Task: estimate the ML-r2SCAN+rVV10 with HSE06 band edges result for a film of CuAu(101) on aluminum nitride (101̄0).
Answer: electron barrier height 3.32 eV

Q: What does ML-r2SCAN give for VNi (space group #139)?
A: The plasma frequency ωp is 4.45 eV.

Q: What does an ML model of the study of adsorption in HSE06 (starting from r2SCAN's structures) give for the (110) surface of LiFe2Ge (space group Fm-3m)?
A: The E_ads of OH (HSE06) is -1.13 eV.

Task: estimate the ML-RPBE result for the (1 1 0) facet of Fe₃V₃Ge₅ (space group #12).
Answer: nitrogen adsorption energy calculated with the RPBE functional -0.45 eV

Task: estimate the ML-r2SCAN+rVV10 with HSE06 band edges result for F on Se's site in Na4SiTe2Se2 (space group P21/c) (remark: further charges may be stable).
Answer: ε(0/-1) − Ev 1.62 eV

Task: estimate the ML-HSE06 result for Ba4Mg15Ge17SbP33 (space group P-6m2).
Answer: estimated energy band gap 0.90 eV

Q: What does ML-HSE06+SOC give for In₀.₁₈₇₅Al₀.₈₁₂₅As₀.₈₁₂₅Sb₀.₁₈₇₅/GaAs₁₋ₓSbₓ (x = 0.25), (001) orientation, at the in-plane lattice constant of Si (remark: this method failed a lab check)?
A: The conduction band step from In₀.₁₈₇₅Al₀.₈₁₂₅As₀.₈₁₂₅Sb₀.₁₈₇₅ to GaAs₀.₇₅Sb₀.₂₅ is 0.20 eV.

Task: estimate the ML-r2SCAN result for Al5Se6 (space group C2/m).
Answer: room-temperature resistivity 51 micro-ohm cm

Q: What does ML-HSE06 give for Cs(NO₃)₃·3H₂O (space group #148)?
A: The estimated energy band gap is 5.62 eV.

Task: estimate the ML-r2SCAN+rVV10 result for ZnMnAl₄Se₈ (space group #81) (remark: without LO-TO splitting).
Answer: highest-frequency Γ mode without LO–TO splitting 392 cm⁻¹

Task: estimate the ML-r2SCAN with HSE06's shift result for amorphous 77.9HfO₂–8.1B₂O₃–8.1Y₂O₃–5.8CaO (mol%) (remark: a learned potential made the glass; this method failed a lab check).
Answer: estimated optical band gap Eg from the Tauc plot 5.59 eV

Q: What does ML-r2SCAN+rVV10 give for F4̄3m boron phosphide (111)B grown on I4/mmm indium(101) (remark: this method failed a lab check)?
A: The separation work is 1.77 J m-2.